Neural-network predictions for known or invented materials (not first-principles results)

When a Li(Ca) center in CaMg₅As₄ (space group P-3m1) is calculated with ML-DD-RSH-CAM (remark: further charges may be stable), the (0/−1) CTL above the VBM is 0.0 eV.
When S vacancy in Ce3CuSiS7 (space group P63) is calculated with ML-HSE06 hybrid DFT (remark: further charges may be stable), the (0/−1) CTL above the VBM is 2.1 eV.
When Cr on Sn's site in HfNiSn (space group F-43m) is calculated with ML-r2SCAN with HSE06 band edges (remark: further charges may be stable), the (0/−1) CTL above the VBM is 0.3 eV.
When W on Sc's site in K3Sc(PO4)2 (space group P-3m1) is calculated with ML-r2SCAN with HSE06 band edges (remark: further charges may be stable), the (0/−1) CTL above the VBM is 5.5 eV.
We ran ML-HSE06 hybrid DFT on a V(Ba) center in BaY₂Ge₂O₇F₂ (space group P-1) (remark: further charges may be stable) and found that its (0/−1) CTL above the VBM is 1.1 eV.
When a V(Ag) center in kesterite-type Ag₂ZnGeSe₄ is calculated with ML-DD-RSH-CAM (remark: further charges may be stable), the (0/−1) CTL above the VBM is 0.0 eV.
When Mn on Ga's site in Sc3GaS6 (space group P-421m) is calculated with ML-HSE06 hybrid DFT (remark: further charges may be stable), the (0/−1) CTL above the VBM is 0.6 eV.
When Fe on Ge's site in GeSe2 (space group I-42d) is calculated with ML-r2SCAN+rVV10 with HSE06 band edges (remark: further charges may be stable), the (0/−1) CTL above the VBM is 0.8 eV.
When a C(N) center in Si₃N₄ (silicon nitride) (space group Fd-3m) is calculated with ML-r2SCAN with HSE06 band edges (remark: further charges may be stable), the (0/−1) CTL above the VBM is 1.8 eV.
We ran ML-r2SCAN+rVV10 with HSE06 band edges on a Mg(Ga) center in InGaAs₂ (space group P-4m2) (remark: further charges may be stable) and found that its (0/−1) CTL above the VBM is 0.0 eV.
When Fe on Tb's site in TbBi2O4Br (space group P4/mmm) is calculated with ML-DD-RSH-CAM (remark: further charges may be stable; 4f levels left out), the (0/−1) CTL above the VBM is 2.2 eV.
When a P(N) center in InAlN₂ (space group I-42d) is calculated with ML-HSE06 hybrid DFT (remark: further charges may be stable), the (0/−1) CTL above the VBM is 3.3 eV.